Machine-learning estimates for real and hypothetical materials (not simulated directly).

1. Ni12ZnAlNb2 (P-31m): ML-DFT (r2SCAN) plasma frequency 2.19 eV
2. CaLi2S2 (P-3m1), neutral S vacancy, S-rich: ML-DFT (r2SCAN) formation energy 5.39 eV
3. AlZr2Y2Sb (I4mm): ML-DFT (r2SCAN) plasma frequency 2.82 eV
4. ZrTiHgO5 (C2/c): ML-DD-RSH-CAM with spin-orbit coupling estimated band gap 4.84 eV
5. NbZrLuO6 (P-31c): ML-PBE0 estimated band gap 6.04 eV
6. hexagonal CdS(11-20) with a trigonal SrMg2As2(0001) overlayer: ML-r2SCAN+rVV10 with HSE06 band edges valence offset (film less substrate) 1.03 eV
7. Mn2Ag2GeS6 (P1): ML-DFT (r2SCAN) formation energy -0.54 eV per atom
8. C18H8N4O2 (C2/m), (40-1) surface: ML-r2SCAN+rVV10 ionization potential 5.78 eV
9. B-terminated AlB2(0001) (aluminium diboride structure)/In(101) interface: ML-r2SCAN+rVV10 (remark: this method failed a lab check) work of separation 1.54 J/m²
10. amorphous gallium-germanium-arsenic-selenium (19 at.% Ga, 63 at.% Ge, 4 at.% As and 14 at.% Se): ML-r2SCAN+D3 (remark: a learned potential made the glass) formation energy -0.20 eV/atom
11. Cr2VSi6 (C222): ML-DFT (r2SCAN) bulk modulus 203 GPa
12. GaSiO2N(401) slab (C2/m), from the bulk band edges: ML-DFT (r2SCAN) ionization potential 7.52 eV
13. CrPrSbO6 (P-31c): ML-hybrid DFT (HSE06) (remark: 4f levels left out) estimated band gap 2.48 eV
14. Ti3SnO8 (Immm): ML-DFT (r2SCAN) mean electron effective mass 1.27 electron masses
15. interface of KTaO3 with SrSnO3 on a (001) PbZr0.25Ti0.75O3 substrate: an ML model of a dielectric-dependent hybrid+SOC (remark: this method failed a lab check) electron barrier from the first layer into the second 0.28 eV
16. Ir2Y5O12 (C2/m): ML-hybrid DFT (HSE06) estimated band gap 0.84 eV